Machine-learning estimates, not calculations

Q: What does ML-r²SCAN+rVV10 give for a cubic VN (100)/chalcopyrite MgGeP2 (101) junction (remark: this method failed a lab check: work of separation)?
A: The work of separation is 1 J/m².

Q: What does ML-r²SCAN+rVV10 give for an orthorhombic LaRh (010)/tetragonal Ba2ZnN2 (001) junction (remark: this method failed a lab check: work of separation)?
A: The work of separation is 1.9 J/m².

Q: What does ML-r²SCAN+rVV10 give for a cubic LaMg2 (111)/face-centered cubic Ac (111) junction?
A: The work of separation is 1.6 J/m².

Task: estimate the ML-r²SCAN+rVV10 result for C2/c Cu6Sn5(100) on P4/nmm AgLaOS(102) (remark: this method failed a lab check: work of separation).
Answer: work of separation 1 J/m²

Q: What does ML-r²SCAN+rVV10 give for an orthorhombic AuSn4 (001)/rhombohedral As (0001) junction?
A: The work of separation is 0.5 J/m².

Task: estimate the ML-r²SCAN+rVV10 result for a hexagonal Tc (0001)/body-centered cubic Mo (111) junction.
Answer: work of separation 4.6 J/m²

Task: estimate the ML-r²SCAN+rVV10 result for a cubic FeNi3 (100)/hexagonal C (0001) junction.
Answer: work of separation 0.9 J/m²

Task: estimate the ML-r²SCAN+rVV10 result for a TaN (10-10) (P-6m2)/orthorhombic Gd3GaO6 (110) junction (remark: this method failed a lab check: work of separation).
Answer: work of separation 1.1 J/m²

Q: What does ML-r²SCAN+rVV10 give for a cubic YIr2 (111)/zircon-type CaCrO4 (110) junction (remark: this method failed a lab check: work of separation)?
A: The work of separation is 2 J/m².

Task: estimate the ML-r²SCAN+rVV10 result for a trigonal TiTe2 (0001)/D0a Cu3Al (001) junction.
Answer: work of separation 0.9 J/m²

Q: What does ML-r²SCAN+rVV10 give for P-62m Pd2Si(0001) on Fm-3m NiSi2(111)?
A: The work of separation is 3 J/m².

Q: What does ML-r²SCAN+rVV10 give for a monoclinic Pd5B2 (201)/delafossite PtCoO2 (11-20) junction?
A: The work of separation is 2.5 J/m².

Task: estimate the ML-r²SCAN+rVV10 result for a cubic GaP (100)/orthorhombic GeSe (001) junction.
Answer: work of separation 0.8 J/m²

Task: estimate the ML-r²SCAN+rVV10 result for an orthorhombic Nb2B3 (010)/α-Co2Si (101) junction.
Answer: work of separation 4.9 J/m²

Task: estimate the ML-r²SCAN+rVV10 result for a monoclinic NdS2 (100)/cubic Cu3NbSe4 (100) junction.
Answer: work of separation 1 J/m²

Task: estimate the ML-r²SCAN+rVV10 result for a cubic CoSi2 (110)/K2NiF4-type Ba2ZrS4 (001) junction (remark: this method failed a lab check: work of separation).
Answer: work of separation 1 J/m²

Task: estimate the ML-r²SCAN+rVV10 result for a body-centered cubic W (100)/cubic NdSe (100) junction.
Answer: work of separation 2.4 J/m²

Task: estimate the ML-r²SCAN+rVV10 result for a cubic CaS (100)/tetragonal Pb2ZrTiO6 (100) [perovskite (110)] junction.
Answer: work of separation 0.9 J/m²

Task: estimate the ML-r²SCAN+rVV10 result for a cubic YSb (100)/cubic NbC (100) junction.
Answer: work of separation 1 J/m²

Q: What does ML-r²SCAN+rVV10 give for a tetragonal NbP (001)/cubic ZrRu (100) junction?
A: The work of separation is 5.9 J/m².

Task: estimate the ML-r²SCAN+rVV10 result for Pca21 ZrO2(110) on R-3m RbSmO2(10-14).
Answer: work of separation 1.7 J/m²

Q: What does ML-r²SCAN+rVV10 give for a cubic ScSb (100)/hexagonal MoP (0001) junction?
A: The work of separation is 3.2 J/m².

Task: estimate the ML-r²SCAN+rVV10 result for Pd(001) on TaB(101) (CrB structure) (remark: this method has passed no lab check, and failed one on pairs that react).
Answer: work of separation 4.2 J/m²

Q: What does ML-r²SCAN+rVV10 give for a cubic ZrN (100)/face-centered cubic Rh (110) junction?
A: The work of separation is 3.5 J/m².